# Surrogate-model predictions for known or invented materials (not first-principles results)

- I-4 Ni3P(110) on I-42m Cu2ZnGeSe4(101): ML-r2SCAN+rVV10 with HSE06 band edges (remark: this method failed a lab check) hole injection barrier 0.5 eV
- RhSi(111)/XeF₄(100) interface: ML-r2SCAN+rVV10 with HSE06 band edges (remark: this method failed a lab check) hole injection barrier 2.9 eV
- PtSi(100)/Na₂O(111) interface, coincidence cell 2: ML-r2SCAN+rVV10 with HSE06 band edges (remark: this method failed a lab check) hole injection barrier 2.3 eV
- Nb₅Te₄(110)/hexagonal Si₃N₄(101̄0) interface: ML-r2SCAN+rVV10 with HSE06 band edges (remark: this method failed a lab check) hole injection barrier 2.3 eV
- TaAs₂(201̄)/GeS(001) interface: ML-r2SCAN+rVV10 with HSE06 band edges (remark: this method failed a lab check) hole injection barrier 0.5 eV
- Cmcm TiSi2(001) on P4/nmm BiOCl(001): ML-r2SCAN+rVV10 with HSE06 band edges (remark: this method failed a lab check) hole injection barrier 3.7 eV
- Gd₂BiO₂(101)/VS₄(010) interface: ML-r2SCAN+rVV10 with HSE06 band edges (remark: this method failed a lab check; 4f levels left out) hole injection barrier 1.1 eV
- ScB₂(101̄1)/AgAlTe₂(103) interface, coincidence cell 2: ML-r2SCAN+rVV10 with HSE06 band edges (remark: this method failed a lab check) hole injection barrier 0.9 eV
- Zr(101̄1)/La₂TiO₅(001) interface: ML-r2SCAN+rVV10 with HSE06 band edges (remark: this method failed a lab check) hole injection barrier 4.3 eV
- I41md TaP(001) on P-62m CaAgAs(10-10): ML-r2SCAN+rVV10 with HSE06 band edges (remark: this method failed a lab check) hole injection barrier 0.1 eV
- Ni₃Se₂(101̄1)/SiSe₂(010) interface: ML-r2SCAN+rVV10 with HSE06 band edges (remark: this method failed a lab check) hole injection barrier 1.9 eV
- Pmmn Cu3Al(001) on P-4m2 AlGaAs2(112) [zincblende (110)]: ML-r2SCAN+rVV10 with HSE06 band edges (remark: this method failed a lab check) hole injection barrier 0.9 eV
- Ti₂AlC(0001)/Sm₂O₂Se(011̄1) interface: ML-r2SCAN+rVV10 with HSE06 band edges (remark: this method failed a lab check; 4f levels left out) hole injection barrier 2.6 eV
- LuRh₂(110)/cubic GeTe(100) interface: ML-r2SCAN+rVV10 with HSE06 band edges (remark: this method failed a lab check) hole injection barrier -0.2 eV
- Pm-3m LaMg(110) on Pnma YAlO3(001): ML-r2SCAN+rVV10 with HSE06 band edges (remark: this method failed a lab check) hole injection barrier 4.7 eV
- MnIr(112)/SrO(100) interface, coincidence cell 2: ML-r2SCAN+rVV10 with HSE06 band edges (remark: this method failed a lab check) hole injection barrier 3.3 eV